{"formula": "non-crystalline W0.52Ge0.45Ni0.03 (2.349 g/cm3)", "xc": "ML-r2SCAN+rVV10", "remark": "a learned potential made the glass", "Young's modulus (Y) [GPa]": 155}
{"formula": "titanium aluminum boride Ti3AlB4", "sg": "P6_3/mmc", "xc": "ML-r²SCAN", "estimated band gap E_g [eV]": 0.00}
{"formula": "lutetium titanium oxide Lu2Ti2O7", "sg": "Fd-3m", "case": "neutral Lu vacancy defect, lutetium-rich environment", "xc": "ML-r²SCAN", "formation energy [eV]": 12.53}
{"formula": "orthorhombic Te2SO7(110)/tetragonal copper indium diselenide (101) junction", "xc": "ML-r2SCAN+rVV10", "remark": "this method failed a lab check", "work of separation (WoS) [J/m2]": 0.45}